Machine-learning estimates, not calculations

| Formula | Theory | Remark | Result |
|---|---|---|---|
| ScPdSb(110) [F-43m]/YPO4(100) [I41/amd] stack | surrogate r2SCAN+rVV10 | - | work of interfacial separation 1.47 J/m^2 |
| Ti2AlC(0001) [P63/mmc]/Re(10-11) [P63/mmc] stack | surrogate r2SCAN+rVV10 | - | work of interfacial separation 5.77 J/m^2 |
| CoSn(10-10) [P6/mmm]/MgTiO3(0001) [R-3] stack | surrogate r2SCAN+rVV10 | this method failed a lab check: work of separation | work of interfacial separation 1.13 J/m^2 |
| NbTe2(10-1) [C2/m]/SrO(100) [Fm-3m] stack | surrogate r2SCAN+rVV10 | this method failed a lab check: work of separation | work of interfacial separation 0.4 J/m^2 |
| SrMg(100) [Pm-3m]/ThTe(110) [Pm-3m] stack | surrogate r2SCAN+rVV10 | - | work of interfacial separation 1.11 J/m^2 |
| La10Si8O3(10-10) [P6/mmm]/PdHg(110) [P4/mmm] stack | surrogate r2SCAN+rVV10 | - | work of interfacial separation 2.05 J/m^2 |
| CoSi(100) [P213]/MnPt(001) [P4/mmm] stack | surrogate r2SCAN+rVV10 | - | work of interfacial separation 3.58 J/m^2 |
| I4/mmm Y2BiO2(103) on Fm-3m Ar(100) | surrogate r2SCAN+rVV10 | this method failed a lab check: work of separation | work of interfacial separation 0.17 J/m^2 |
| Nb5Si3(100) [I4/mcm]/Lu2O3(100) [Ia-3] stack | surrogate r2SCAN+rVV10 | this method failed a lab check: work of separation | work of interfacial separation 2.2 J/m^2 |
| Ti2GaN(10-10) [P63/mmc]/LaCu2(10-11) [P6/mmm] stack | surrogate r2SCAN+rVV10 | - | work of interfacial separation 1.54 J/m^2 |
| Im-3m Ra(110) on Fm-3m Al(110) | surrogate r2SCAN+rVV10 | - | work of interfacial separation 1.26 J/m^2 |
| Cu2SnTe3(010) [Imm2]/Ta2N(10-10) [P-31m] stack | surrogate r2SCAN+rVV10 | - | work of interfacial separation 1.98 J/m^2 |
| Ba2Nb5O9(001) [P4/mmm]/SmRh(111) [Pm-3m] stack | surrogate r2SCAN+rVV10 | - | work of interfacial separation 2.45 J/m^2 |
| Cs(111) [Im-3m]/InP(111)B [F-43m] stack | surrogate r2SCAN+rVV10 | this method failed a lab check: work of separation | work of interfacial separation 1.45 J/m^2 |
| PdGe(011) [Pnma]/WN(10-10) [P-6m2] stack | surrogate r2SCAN+rVV10 | - | work of interfacial separation 1.13 J/m^2 |
| P6422 TaSi2(10-10) on P3121 BiPO4(10-10) | surrogate r2SCAN+rVV10 | this method failed a lab check: work of separation | work of interfacial separation 1.91 J/m^2 |
| Pm-3m NiAl(110) on P-31m CdAs2O6(10-10) | surrogate r2SCAN+rVV10 | this method failed a lab check: work of separation | work of interfacial separation 2.99 J/m^2 |
| Cr2AlC(0001) [P63/mmc]/CaAg(001) [Cmcm] stack | surrogate r2SCAN+rVV10 | - | work of interfacial separation 2.37 J/m^2 |
| Zr(0001) [P63/mmc]/BaAg5(10-10) [P6/mmm] stack | surrogate r2SCAN+rVV10 | - | work of interfacial separation 2.45 J/m^2 |
| Ta2Ni(211) [I4/mcm]/NbAs(103) [I41md] stack | surrogate r2SCAN+rVV10 | - | work of interfacial separation 3.72 J/m^2 |
| MoP2(010) [Cmc21]/Sr4As2O(001) [I4/mmm] stack | surrogate r2SCAN+rVV10 | this method failed a lab check: work of separation | work of interfacial separation 1.09 J/m^2 |
| ZrTe3(001) [P21/m]/CoCr2O4(111) [Fd-3m] stack | surrogate r2SCAN+rVV10 | this method failed a lab check: work of separation | work of interfacial separation 0.62 J/m^2 |
| R-3m RbLuO2(10-14) on R-3m TlErS2(0001) | surrogate r2SCAN+rVV10 | - | work of interfacial separation 0.41 J/m^2 |
| ZrW2(111) [Fd-3m]/ErMg(110) [Pm-3m] stack | surrogate r2SCAN+rVV10 | - | work of interfacial separation 3.54 J/m^2 |
| R-3m CuInO2(11-20) on P42/mnm MgH2(110) | surrogate r2SCAN+rVV10 | - | work of interfacial separation 1.09 J/m^2 |
| La2GeI2(0001) [R-3m]/Si(111) [Fd-3m] stack | surrogate r2SCAN+rVV10 | - | work of interfacial separation 0.39 J/m^2 |
| ScSi(010) [Cmcm]/Ir3Si(110) [I4/mcm] stack | surrogate r2SCAN+rVV10 | - | work of interfacial separation 5 J/m^2 |
| RuSi(100) [P213]/SrGd2O4(001) [Pnma] stack | surrogate r2SCAN+rVV10 | - | work of interfacial separation 1.48 J/m^2 |
| Ru(10-10) [P63/mmc]/Ca2Si(001) [Pnma] stack | surrogate r2SCAN+rVV10 | this method failed a lab check: work of separation | work of interfacial separation 3.02 J/m^2 |
| Zr(0001) on N-ended MoN(11−20) (δ-MoN structure) | surrogate r2SCAN+rVV10 | this method has passed no lab check, and failed one on pairs that react | work of separation (WoS) 4.43 J/m^2 |
| Ni3Si(110) [Pm-3m]/Ag(110) [Fm-3m] stack | surrogate r2SCAN+rVV10 | - | work of interfacial separation 3.12 J/m^2 |
| Pnnm CrB4(100) on R32 Ni3S2(10-11) | surrogate r2SCAN+rVV10 | - | work of interfacial separation 3.43 J/m^2 |